Machine-learning estimates, not calculations

{"formula": "cubic Fe₄N(100)/cubic TbHg(111) interface", "xc": "ML-r2SCAN+rVV10", "W_sep [J/m2]": 3.3}
{"formula": "cubic Nb₃Ge(100)/tetragonal NbAs(001) interface", "xc": "ML-r2SCAN+rVV10", "W_sep [J/m2]": 4.2}
{"formula": "rhombohedral BaSnF₆(112̄0)/rhombohedral SrNiF₆(101̄0) interface", "xc": "ML-r2SCAN+rVV10", "W_sep [J/m2]": 0.2}
{"formula": "Fm-3m Co2MnGe(100) on P63/mmc YSF(10-10)", "xc": "ML-r2SCAN+rVV10", "remark": "this method failed a lab check: work of separation", "W_sep [J/m2]": 1.2}
{"formula": "hexagonal AlB₂(0001)/tetragonal CuAl₂(101) interface", "xc": "ML-r2SCAN+rVV10", "W_sep [J/m2]": 2.4}
{"formula": "Pm-3m Sc3InN(110) on Pnma Ir2Si(001)", "xc": "ML-r2SCAN+rVV10", "W_sep [J/m2]": 3.7}
{"formula": "P6/mmm YB2(10-11) on R-3m Ba2PCl(0001)", "xc": "ML-r2SCAN+rVV10", "remark": "this method failed a lab check: work of separation", "W_sep [J/m2]": 0.6}
{"formula": "Pm-3m Sr3SnO(110) on Pnma BaI2(101)", "xc": "ML-r2SCAN+rVV10", "remark": "this method failed a lab check: work of separation", "W_sep [J/m2]": 0.7}
{"formula": "orthorhombic ZrPtGe(100)/monoclinic Pd₇Se₂(001) interface", "xc": "ML-r2SCAN+rVV10", "W_sep [J/m2]": 4.2}
{"formula": "Tl(0001)/IrO₂(100) interface", "xc": "ML-r2SCAN+rVV10", "remark": "this method has passed no lab check, and failed one on pairs that react", "W_sep [J/m2]": 1.6}
{"formula": "hexagonal Sc₅Ge₃(0001)/α-Pt₂Si(101) interface", "xc": "ML-r2SCAN+rVV10", "W_sep [J/m2]": 3.3}
{"formula": "bcc K(110)/orthorhombic NiSi(001) interface", "xc": "ML-r2SCAN+rVV10", "W_sep [J/m2]": 1.2}
{"formula": "hexagonal Ru(101̄1)/monoclinic Nb₂O₅(100) interface", "xc": "ML-r2SCAN+rVV10", "remark": "this method failed a lab check: work of separation", "W_sep [J/m2]": 1.8}
{"formula": "W(110) on Li-ended LiAlO2(101) (γ-LiAlO2 structure)", "xc": "ML-r2SCAN+rVV10", "remark": "this method failed a lab check: a work of adhesion's change between two substrates", "W_sep [J/m2]": 0.9}
{"formula": "AlB2-type ThNi₂(0001)/cubic LuRh₂(111) interface", "xc": "ML-r2SCAN+rVV10", "W_sep [J/m2]": 4}
{"formula": "TaN(112̄0) [P6̄2m]/cubic AgBr(100) interface", "xc": "ML-r2SCAN+rVV10", "remark": "this method failed a lab check: work of separation", "W_sep [J/m2]": 0.6}
{"formula": "orthorhombic Ba₂ZnAs₂(010)/cubic Ge(110) interface", "xc": "ML-r2SCAN+rVV10", "W_sep [J/m2]": 0.8}
{"formula": "rock-salt TbTe(100)/bcc Ra(110) interface", "xc": "ML-r2SCAN+rVV10", "W_sep [J/m2]": 0.8}
{"formula": "cubic InP(100)/tetragonal Cu₂CdSiTe₄(001) interface", "xc": "ML-r2SCAN+rVV10", "W_sep [J/m2]": 1.1}
{"formula": "Fm-3m Ag(111) on F-43m BN(100)", "xc": "ML-r2SCAN+rVV10", "remark": "this method failed a lab check: work of separation", "W_sep [J/m2]": 1.1}
{"formula": "rhombohedral Ni₃S₂(011̄2)/cubic CdS(110) interface", "xc": "ML-r2SCAN+rVV10", "remark": "this method failed a lab check: work of separation", "W_sep [J/m2]": 1.1}
{"formula": "hexagonal HfB₂(101̄1)/monoclinic Cu₂SiS₃(010) interface", "xc": "ML-r2SCAN+rVV10", "remark": "this method failed a lab check: work of separation", "W_sep [J/m2]": 1.9}
{"formula": "orthorhombic BiTi₈O₇(010)/bcc K(100) interface", "xc": "ML-r2SCAN+rVV10", "W_sep [J/m2]": 0.9}
{"formula": "Cmc21 BaMgF4(010) on I4/mmm La2O2Te(103)", "xc": "ML-r2SCAN+rVV10", "W_sep [J/m2]": 0.6}
{"formula": "orthorhombic VB(001)/hexagonal AuSn(101̄0) interface", "xc": "ML-r2SCAN+rVV10", "W_sep [J/m2]": 2.3}
{"formula": "cubic FeNi₃(100)/FeB-type ZrGe(001) interface", "xc": "ML-r2SCAN+rVV10", "W_sep [J/m2]": 3.3}
{"formula": "Cu3Au(111) on Mo2N(101) (anti-anatase structure)", "xc": "ML-r2SCAN+rVV10", "remark": "this method has passed no lab check, and failed one on pairs that react", "W_sep [J/m2]": 2.7}
{"formula": "cubic TiC(100)/hexagonal Cd(101̄0) interface", "xc": "ML-r2SCAN+rVV10", "W_sep [J/m2]": 1.5}
{"formula": "orthorhombic CaNb₂O₄(011)/tetragonal GeO₂(101) interface", "xc": "ML-r2SCAN+rVV10", "W_sep [J/m2]": 2.5}
{"formula": "AlB2-type ThNi₂(101̄0)/rhombohedral YOF(0001) interface", "xc": "ML-r2SCAN+rVV10", "remark": "this method failed a lab check: work of separation", "W_sep [J/m2]": 0.7}
{"formula": "R-3c Ni3C(01-12) on P3221 SiO2(10-11)", "xc": "ML-r2SCAN+rVV10", "remark": "this method failed a lab check: work of separation", "W_sep [J/m2]": 2.3}
{"formula": "Pmmn RuB2(110) on R3m InSe(0001)", "xc": "ML-r2SCAN+rVV10", "remark": "this method failed a lab check: work of separation", "W_sep [J/m2]": 0.5}